Approximate values: calculated results with some random noise added.

At the approximate HSE06 level, the transition level below conduction band (0/-2) for Al on Ti's site next to Na on Sr's site in tetragonal SrTiO3 (I4/mcm) (remark: sensitive to the host's soft mode; the perfect host can distort, which the reference lacks; the host may rearrange around Al_Ti–Na_Sr(0)) is about 2.8 eV.
Checked the approximate HSE06 transition level below conduction band (+1/0) for a C self-interstitial complexed with S at a substitutional site in carbon (Fd3̄m) (remark: the host may rearrange around S_C–C_i(0)) and got 4.8 eV.
For a Hf dopant on a Si site complexed with a Ge dopant on a Si site in quartz (silica) (P3₂21), the transition level below conduction band (0/-1) expected from approximate HSE06 is about 1.1 eV.
Using approximate HSE06, we find that the transition level below conduction band (+3/+2) for a Mo dopant on a Ga site in monoclinic gallium oxide is 2.8 eV.
The transition level below conduction band (+3/+1) that approximate HSE06 assigns to a Cl dopant on an O site complexed with a C dopant on an O site in α-alumina (R3̄c) (remark: the host may rearrange around C_O–Cl_O(+3)) is 5.7 eV.
Using approximate HSE06, we find that the transition level below conduction band (0/-1) for Mg on B's site next to a vacancy of B in h-BN (P63/mmc) (remark: Mg_B–v_B(0) can rearrange into a lower defect; Mg_B–v_B(0) has rearranged away from the named sites; Mg_B–v_B(-1) has rearranged away from the named sites; Mg_B–v_B can rearrange into a lower defect) is about 3.7 eV.
The table lists the approximate HSE06 transition level below conduction band (-1/-2) for a Be dopant on a B site complexed with a B-on-N antisite defect in h-boron nitride (P6₃/mmc) as about 1.2 eV.
According to approximate HSE06, the transition level below conduction band (+5/+2) for a Hf dopant on an In site complexed with a C dopant on an O site in c-indium oxide (remark: the host may rearrange around C_O–Hf_In(+5); C_O–Hf_In(+5) may not be converged; C_O–Hf_In(+2) has rearranged away from the named sites) equals about 0.3 eV.
For a system consisting of a H interstitial complexed with a C dopant on a N site in 2H-aluminum nitride (remark: C_N–H_i(+4) may not be converged), the approximate HSE06 transition level below conduction band (+4/+1) is about 5.19 eV.
If approximate HSE06 is used for a Li interstitial complexed with a Fe dopant on a Ga site in wurtzite gallium nitride, the resulting transition level below conduction band (+1/0) is 0.89 eV.
[approximate HSE06] The transition level below conduction band (0/-2) for a H interstitial complexed with an Y dopant on a Zr site in monoclinic zirconia is about 1.22 eV.
System: a Si dopant on a Zr site complexed with a Cl dopant on an O site in monoclinic zirconia; functional: approximate HSE06; transition level below conduction band (+1/-1): about -0.17 eV.
In the case of an O-site vacancy complexed with an Al dopant on a Hf site in HZO (Pc, ordered alloy), the transition level below conduction band (+2/+1) from approximate HSE06 is about 5.19 eV.
According to approximate HSE06, the transition level below conduction band (+5/+3) for a N interstitial complexed with a S dopant on an O site in m-hafnium oxide (remark: S_O–N_i(+5) can rearrange into a lower defect; S_O–N_i(+5) may not be converged; S_O–N_i(+3) can rearrange into a lower defect; S_O–N_i can rearrange into a lower defect; a level of S_O–N_i may be missing) equals 4.69 eV.
Entry for a Zr dopant on an Al site complexed with a C dopant on an O site in α-alumina (R3̄c) (remark: C_O–Zr_Al(-2) is lower with its parts further apart; C_O–Zr_Al(-2) has rearranged away from the named sites; the host may rearrange around C_O–Zr_Al(-2)): approximate HSE06 transition level below conduction band (-1/-2) = about 1.17 eV.
We consider As on Si's site next to P on Si's site in diamond cubic Si (Fd-3m), for which the approximate HSE06 transition level below conduction band (+1/0) is 0.25 eV.
For Fe on Ga's site in beta-Ga2O3 (C2/m), the transition level below conduction band (0/-1) expected from approximate HSE06 is 0.58 eV.
For reference, the approximate HSE06 transition level below conduction band (0/-1) for a N interstitial complexed with a C interstitial in silicon-I is -0.1 eV.
